At the ML-r2SCAN+rVV10 level, glassy Ge₀.₃₆Al₀.₃₄W₀.₃Ox (remark: a learned potential made the glass) shows a formation energy of -2.29 eV/atom. At the ML-r²SCAN level, amorphous Co62Zr18Sr17B3 (remark: a learned potential made the glass) shows a formation energy of 0.08 eV/atom. At the ML-r2SCAN+rVV10 level, glassy Ti₀.₅₂Al₀.₄₄P₀.₀₄Ox (remark: a learned potential made the glass) shows a formation energy of -3.23 eV/atom. At the ML-r2SCAN+rVV10 level, glassy Zr₀.₄₈Ti₀.₃₇Ba₀.₁₅Ox (remark: a learned potential made the glass) shows a formation energy of -3.52 eV/atom. At the ML-r2SCAN+rVV10 level, glassy LaAlPOx (La:Al:P = 83:12:5) (remark: a learned potential made the glass) shows a formation energy of -3.62 eV/atom. At the ML-r²SCAN level, melt-quenched amorphous Fe–Hf–B (57 at.% Fe, 18 at.% Hf and 25 at.% B) (remark: a learned potential made the glass) shows a formation energy of -0.09 eV/atom. According to ML-r2SCAN+rVV10, glassy Hf₀.₆₁Ga₀.₂₄Sn₀.₁In₀.₀₅Ox (remark: a learned potential made the glass) has a formation energy of -3.05 eV/atom. According to ML-r²SCAN, melt-quenched amorphous Ni–Ta (62 at.% Ni and 38 at.% Ta) (remark: a learned potential made the glass) has a formation energy of -0.14 eV/atom. According to ML-r2SCAN+rVV10, glassy Ge–Sb–Se (22 at.% Ge, 26 at.% Sb and 52 at.% Se) (remark: a learned potential made the glass) has a formation energy of -0.13 eV/atom. At the ML-r2SCAN+rVV10 level, glassy Nb–P–Se (62 at.% Nb, 11 at.% P and 27 at.% Se) (remark: a learned potential made the glass) shows a formation energy of -0.58 eV/atom. According to ML-r2SCAN+rVV10, glassy Ge–As–Te–Se (41 at.% Ge, 24 at.% As, 28 at.% Te and 7 at.% Se) (remark: a learned potential made the glass) has a formation energy of 0.06 eV/atom. According to ML-r2SCAN+rVV10, glassy B₀.₆₇Pb₀.₃₃Ox (remark: a learned potential made the glass) has a formation energy of -2.20 eV/atom. According to ML-r2SCAN+rVV10, amorphous As47P7Si9Te37 (remark: a learned potential made the glass) has a formation energy of 0.10 eV/atom. According to ML-r2SCAN+rVV10, amorphous Ti42Ta39Ni19 oxide (remark: a learned potential made the glass) has a formation energy of -2.98 eV/atom. At the ML-r²SCAN level, melt-quenched amorphous Fe–Ti–P (70 at.% Fe, 9 at.% Ti and 21 at.% P) (remark: a learned potential made the glass) shows a formation energy of -0.21 eV/atom. At the ML-r2SCAN+rVV10 level, amorphous Zr58Bi36La6 oxide (remark: a learned potential made the glass) shows a formation energy of -2.90 eV/atom.